| crystal | method | remark | unrelaxed work of adhesion [J/m²] |
|---|---|---|---|
| Pb3Y on amorphous ZrO2 | ML-DFT-r2SCAN | a learned potential made the glass | 1.54 |
| RuW/Al2O3, with 2 interfacial O atoms per nm² | ML-DFT-r2SCAN | a learned potential made the glass | 2.13 |
| crystalline Ta3Ti/ZrO2 | ML-DFT-r2SCAN | a learned potential made the glass | 3.95 |
| crystalline ZrN/SiO2 | ML-DFT-r2SCAN | a learned potential made the glass | 1.42 |
| Ni3Fe/HfSiO4, with 7 interfacial O atoms per nm² | ML-DFT-r2SCAN | a learned potential made the glass | 1.56 |
| CaSr/ZrO2 | ML-DFT-r2SCAN | a learned potential made the glass | 3.23 |
| IrV/Al2O3 | ML-DFT-r2SCAN | a learned potential made the glass | 2.50 |
| AlW on amorphous HfO2 with 7 O/nm² between them | ML-DFT-r2SCAN | a learned potential made the glass | 3.08 |